CaZn2TeO6 (space group C2/c) | ML-r2SCAN | ZPVE 66 meV/atom
BaSc2Au2 (space group P21/m) | ML-r2SCAN | hyperbolic window width 0.00 eV
Sc11Al20RuO48 (space group F222) | ML-r2SCAN | D_calc 4.1 g/cc
AgTlF4 (space group P3121) | ML-r2SCAN | minimum lattice thermal conductivity 0.66 W/mK
Ca2Cu4IrAs3 (space group P-4m2) | ML-r2SCAN | worst-axis ρ0λ 54 ×10⁻¹⁶ Ω m²
In3AlAs4 (space group P-43m), Mg_In defect | ML-r²SCAN+rVV10 with HSE06 band edges (remark: further charges may be stable) | E_CBM - E(0/-) 1.0 eV
K2VSbSe2S3 (space group Pnma) | ML-r²SCAN and r²SCAN+rVV10 | maximum polar-mode LO frequency ωLO 475 cm-1
AuTi4Ni3 (space group I422) | ML-r2SCAN | magnetic moment 0.00 μB/atom
La2SF4 (space group P42/mnm) | ML-r2SCAN | minimum lattice thermal conductivity 0.9 W/mK
CsNaPuWO6 (space group P21/m) | ML-r²SCAN+U | elastic modulus c12 35 GPa
Sr3Y2HfAs6 (space group C2/m) | ML-r²SCAN+rVV10 | real dielectric function ε1(633 nm) 3
Pd(001) coating on Ta2B(101) (CuAl2 type) | ML-r²SCAN+rVV10 | interlayer distance at the interface 1.7 Å
InGaN2(100) [wurtzite (11-20)]/ZnIn2Te4(100) junction | ML-r²SCAN+rVV10 | interface dipole Δ -0.4 eV
LaNi2(110)/rhombohedral LaAlO3(11-20) junction | ML-r²SCAN+rVV10 | interface dipole Δ -0.8 eV
Ba6S3NF2 (space group C2/m) | ML-r2SCAN | imaginary dielectric function ε2 (interband only) at 3 eV 0.54
interface of Al0.6875Ga0.3125As0.5625P0.4375 with InP, coherently strained to (001)-oriented GaAs | ML-HSE06 + SOC | predicted band gap of InP 1.4 eV